Surrogate-model predictions

Ga on Zr's site next to interstitial O in monoclinic ZrO2 (P21/c) was studied in surrogate DFT-HSE06 (remark: shallow levels aren't counted), where its trap level E<sub>t</sub> − E<sub>v</sub> (3-/-) equals 2.7 eV. A pair made of a nitrogen-on-carbon substitution and an iron-on-carbon substitution in 4H-SiC was studied in ML-predicted DFT-HSE06, where its binding energy (isolated defects minus complex) for neutral defects equals 1.87 eV. Within surrogate DFT-HSE06, a pair made of the copper interstitial and a fluorine-on-oxygen substitution in α-Al<sub>2</sub>O<sub>3</sub> (R-3c, rhombohedral) is found to have a binding energy (isolated defects minus complex) for F<sub>O</sub>[+] + Cu<sub>i</sub>[+] ⇌ (F<sub>O</sub>–Cu<sub>i</sub>)[2+] of -0.23 eV. Within estimated DFT-HSE06, a pair made of the copper interstitial and a selenium-on-oxygen substitution in monoclinic HfO<sub>2</sub> is found to have a binding energy (isolated defects minus complex) for Se<sub>O</sub>[4+] + Cu<sub>i</sub>[2+] ⇌ (Se<sub>O</sub>–Cu<sub>i</sub>)[6+] of -1.38 eV. Within surrogate DFT-HSE06, Mn on Al's site next to interstitial O in wurtzite AlN (P63mc) is found to have a binding energy (isolated defects minus complex) for neutral defects of 0.86 eV. A pair made of the sodium interstitial and a lanthanum-on-gallium substitution in β-Ga<sub>2</sub>O<sub>3</sub> (C2/m, monoclinic) was studied in estimated DFT-HSE06, where its binding energy (isolated defects minus complex) for La<sub>Ga</sub>[0] + Na<sub>i</sub>[+] ⇌ (La<sub>Ga</sub>–Na<sub>i</sub>)[+] equals 0.14 eV.